ML-r2SCAN predicts that a-Fe51Mn30B19 (remark: a learned potential made the glass) has a per-atom formation energy of 0.08 eV/atom. ML-r2SCAN+rVV10 with HSE06 band edges gives the Pt (100)–single-layer ZrNCl interface (remark: this method failed a lab check) an n-type Schottky barrier of 0.51 eV.